Machine-learning estimates, not calculations

Task: estimate the ML-HSE result for vacancy-assisted diffusion of substitutional Na on In sites in InP (-5 charge state).
Answer: migration barrier 1.74 eV

Q: What does ML-estimated r²SCAN give for As migration by the interstitial mechanism in HfO2 (Pca21) (polar orthorhombic, charge +3)?
A: The migration barrier is 2.15 eV.